According to ML-DFT-r2SCAN, ZnBe4Ru [Imm2, #44] has a G of 127 GPa.